Machine-learning estimates for possibly hypothetical materials (not simulated directly):

Calculations on SrAg2SnGe2S10 in P-4m2 with ML-r2SCAN yield a crystal binding energy relative to isolated atoms of 3.5 eV/atom.
With ML-r²SCAN+U and HSE06, we obtain for monoclinic H$_3$O$_8$Sc$_3$V in P2$_1$/m a total infrared intensity of 14693 km/mol.
Calculations on hexagonal Cd$_3$CrIr$_3$Ni$_6$V$_2$ in P$\bar{6}$m2 with ML-r2SCAN yield an E of 197 GPa.
Calculations on trigonal Cs$_2$F$_5$GdHNa in P3m1 with ML-r²SCAN shifted to the HSE06 gap yield a RI at 589 nm of 1.5.
With ML-r²SCAN+U, we obtain for tetragonal BiCoO$_3$ in P4mm a highest spin moment in any atom-centred sphere of 2.8 μ_B.
Calculations on orthorhombic Ac$_2$Hf$_3$Rh in Fmmm with ML-r2SCAN yield an ε$_2$ at 0.75 eV excluding the intraband (Drude) term of 51.
With ML-r2SCAN, we obtain for monoclinic Cu$_3$GeO$_5$ in C2/m a maximum local moment m$_{max}$ of 0.6 μ_B.
With ML-HSE06, we obtain for a missing Te atom in cubic NbRh$_3$Te$_4$ in P$\bar{4}$3m (remark: further charges may be stable) a (0/-) defect level below the bottom of the conduction band of 0.4 eV.